Calculated results with some random noise added

monoclinic hafnium(IV) oxide (#14), (Sc$_\text{Hf}$ + H$_\text{i}$) complex by approximate HSE06 => binding energy of the complex ((Sc$_\text{Hf}$–H$_\text{i}$) (q = 0) formed from Sc$_\text{Hf}$ (q = -1) + H$_\text{i}$ (q = +1), positive means attraction) 0.91 eV
hexagonal gallium mononitride, (Li$_\text{Ga}$ + Mg$_\text{Ga}$) complex by approximate HSE06 (remark: the host may rearrange around Li_Ga–Mg_Ga(+1)) => binding energy of the complex ((Li$_\text{Ga}$–Mg$_\text{Ga}$) (q = +1) formed from Li$_\text{Ga}$ (q = +1) + Mg$_\text{Ga}$ (q = 0), positive means attraction) 1.07 eV